Estimated by a model fitted to DFT

I41md NbP(101) on P6222 NbSi2(0001) / ML-r²SCAN+rVV10 / work per unit area to separate the interface into two free surfaces: 3.2 J m-2
Pt(111) on an IrO2(100) (rutile type) substrate / ML-r²SCAN+rVV10 (remark: this method has passed no lab check, and failed one on pairs that react) / reversible work per unit area to separate the interface into two free surfaces: 2.5 J m-2
Ag(100)/Zr2InN(0001) interface / ML-r²SCAN+rVV10 / work per unit area to separate the interface into two free surfaces: 3.2 J m-2
AgBr(110)/Sr2NBr(10-14) interface / ML-r²SCAN+rVV10 / work per unit area to separate the interface into two free surfaces: 1 J m-2
R-3m Y2C(10-14) on Cmcm Pd3S(001) / ML-r²SCAN+rVV10 / work per unit area to separate the interface into two free surfaces: 3.4 J m-2
Pm-3n Nb3Pt(111) on Pm-3n V3Sn(111) / ML-r²SCAN+rVV10 / work per unit area to separate the interface into two free surfaces: 5.2 J m-2
Ag(110)/SrZrN2(10-14) interface / ML-r²SCAN+rVV10 (remark: this method failed a lab check: work of separation) / work per unit area to separate the interface into two free surfaces: 1 J m-2
Fm-3m Co(111) on Ibam Ba2ZnAs2(010) / ML-r²SCAN+rVV10 (remark: this method failed a lab check: work of separation) / work per unit area to separate the interface into two free surfaces: 1.3 J m-2
Cu(110)/HfSe2(0001) interface / ML-r²SCAN+rVV10 (remark: this method failed a lab check: work of separation) / work per unit area to separate the interface into two free surfaces: 1 J m-2
Y2C(0001)/VIr3(111) interface / ML-r²SCAN+rVV10 / work per unit area to separate the interface into two free surfaces: 3.9 J m-2
Sr(10-10)/Cu3Ge(001) interface / ML-r²SCAN+rVV10 / work per unit area to separate the interface into two free surfaces: 1.8 J m-2
CoSi(100)/FeNi3(100) interface / ML-r²SCAN+rVV10 / work per unit area to separate the interface into two free surfaces: 4 J m-2
Fe(110)/LaNi2(111) interface / ML-r²SCAN+rVV10 / work per unit area to separate the interface into two free surfaces: 3 J m-2
LiTl(110)/Zn(0001) interface / ML-r²SCAN+rVV10 / work per unit area to separate the interface into two free surfaces: 1.1 J m-2
TiRu(100)/Ti9Se2(010) interface / ML-r²SCAN+rVV10 / work per unit area to separate the interface into two free surfaces: 3.9 J m-2
Zr5Ge3(10-10)/Gd2BiO2(001) interface / ML-r²SCAN+rVV10 / work per unit area to separate the interface into two free surfaces: 2.7 J m-2
hexagonal NbN(10-10)/TaRu(101) interface / ML-r²SCAN+rVV10 / work per unit area to separate the interface into two free surfaces: 3.5 J m-2
Os(0001) on a Li3PO4(110) (lithiophosphate type) substrate / ML-r²SCAN+rVV10 (remark: this method failed a lab check: a work of adhesion's change between two substrates) / reversible work per unit area to separate the interface into two free surfaces: 0.8 J m-2
YSi(111)/β-MoTe2(001) interface / ML-r²SCAN+rVV10 / work per unit area to separate the interface into two free surfaces: 0.9 J m-2
K(110)/Ru2Si(010) interface / ML-r²SCAN+rVV10 / work per unit area to separate the interface into two free surfaces: 1.2 J m-2
ThTe(110)/InGaP2(112) [zincblende (110)] interface / ML-r²SCAN+rVV10 (remark: this method failed a lab check: work of separation) / work per unit area to separate the interface into two free surfaces: 1.6 J m-2
RuAl(100)/MgRh2O4(110) interface / ML-r²SCAN+rVV10 (remark: this method failed a lab check: work of separation) / work per unit area to separate the interface into two free surfaces: 4.1 J m-2
C2/c LaNbO4(22-1) on P2/c GdTaO4(010) / ML-r²SCAN+rVV10 / work per unit area to separate the interface into two free surfaces: 1.6 J m-2
Cd(10-10)/Pt(100) interface / ML-r²SCAN+rVV10 / work per unit area to separate the interface into two free surfaces: 3.6 J m-2
Sr(111) on SiO2(001) (α-cristobalite structure) / ML-r²SCAN+rVV10 (remark: this method failed a lab check: a work of adhesion's change between two substrates) / reversible work per unit area to separate the interface into two free surfaces: 2.6 J m-2
P-3m1 Ta2C(0001) on P6/mmm MgB2(10-10) / ML-r²SCAN+rVV10 / work per unit area to separate the interface into two free surfaces: 5.7 J m-2
V(110)/Ru(10-11) interface / ML-r²SCAN+rVV10 / work per unit area to separate the interface into two free surfaces: 6.1 J m-2
SnSe(100) (Pnma)/MgB9N(0001) interface / ML-r²SCAN+rVV10 / work per unit area to separate the interface into two free surfaces: 0.7 J m-2
Hf(0001)/Ti2N(111) interface / ML-r²SCAN+rVV10 / work per unit area to separate the interface into two free surfaces: 4.2 J m-2
V3Sb(110)/RuIn3(101) interface / ML-r²SCAN+rVV10 (remark: this method failed a lab check: work of separation) / work per unit area to separate the interface into two free surfaces: 3.9 J m-2
Ta(100)/RbGeI3(110) interface / ML-r²SCAN+rVV10 (remark: this method failed a lab check: work of separation) / work per unit area to separate the interface into two free surfaces: 2.2 J m-2
SnNb2O6(001)/SiO2(101) (P4_12_12) interface / ML-r²SCAN+rVV10 / work per unit area to separate the interface into two free surfaces: 2.3 J m-2